Please note that all values here are machine-learned estimates of the indicated method's results, not actual calculations or measurements. Some random noise has been added.

Note that the surrogate HSE06 neutral-pair binding energy for a defect pair in GaP (F-43m) with the Cr interstitial next to a vacancy on the Ga sublattice is 4.9 eV.
With the surrogate HSE06 functional, the binding energy (separated minus paired, all defects neutral) for an empty O lattice site paired with Te occupying one O site at nearest-neighbour distance in Hf0.5Zr0.5O2 in hafnia's polar orthorhombic form, with Hf and Zr in alternate (001) planes works out to 1.49 eV.
The surrogate HSE06 pair dissociation energy (energy needed to split the neutral pair into isolated neutral defects) for the Si-on-O substitution adjacent to the Bi_O substitutional defect in Al2O3 (C2/m) is 0.41 eV.
Evaluating the relaxed work of separation (cost per unit area of detaching the film, with the impurity on the more favourable face) for Sr(001)/Zr-ended aluminium diboride-type ZrB2(0001) with 4.8 atoms/nm² of B between film and substrate (remark: not checked against measurements) with surrogate r2SCAN gives 2.4 J/m².
For the nearest-neighbour pair of Au on the In sublattice and the Re_Ga substitutional defect in InGaAs2, we find the surrogate HSE06 binding energy (cost of moving the two defects far apart, all species neutral) to be 0.29 eV.
The surrogate HSE06 result for the binding energy (drop in energy from two distant neutral defects to one neutral pair) of a pair of adjacent defects in InGaZnO4 comprising interstitial Ta and a single S atom replacing O is -0.7 eV.
For a single Cr atom replacing In as a nearest neighbour of one Al atom in an interstitial position in InGaAs2 (remark: all defects neutral), the defect-defect binding energy at the surrogate HSE06 level of theory is 0.9 eV.
Q: What is the surrogate HSE06 pair binding energy (energy of the isolated neutral defects minus that of the neutral pair) for a defect pair in zircon, ZrSiO4 with W at an interstitial site next to one Nb atom in an interstitial position? A: 1.5 eV.
System: Ir(001) deposited over an amount of C equivalent to 0.58 ML on pseudobrookite-type Ta3N5(011) (remark: this method failed its lab check); functional: surrogate r2SCAN+rVV10; work of separation: 1.9 J/m2.
Estimated interfacial segregation energy (energy at the preferred interface site, taking the semiconductor interior as zero) for one S atom in place of a host Si atom placed at the Rh2Sn-on-Si(111) interface (remark: an idealized interface) (surrogate r2SCAN): -1.8 eV.
For TaSi2(10-11) (C40 structure) covered first with an amount of C equivalent to 0.93 ML and then with Tl(0001) (remark: not checked against measurements), surrogate r2SCAN gives the relaxed work of separation (impurity left on the energetically preferred surface) as 0.7 J/m².
We consider a complex of one vacancy and four Se on adjoining lattice sites in germanium with N at an interstitial site attached, for which the surrogate HSE06 interstitial detachment energy (cost of moving the added interstitial far from the cluster, all species neutral) is 0.9 eV.
The neutral binding energy (referenced to the two isolated neutral defects, positive if pairing is favoured) obtained with surrogate HSE06 for a defect pair in germanium with the Ru-on-Ge substitution next to Hf at an interstitial site is 2.3 eV.
Using surrogate r2SCAN+rVV10, we find that the impurity-modified work of separation for Bi(0001) deposited over a sheet density of 4.4e14 C atoms per cm² on MoO2(-101) (tugarinovite structure) (remark: this method has passed no lab check, and failed one on pairs that react) is 0.36 J/m2.
We report the surrogate HSE06 pairwise binding energy for Ge (Fd-3m) with one Li atom in place of a host Ge atom sitting right next to substitutional Ni (remark: all defects neutral) as 0.7 eV.
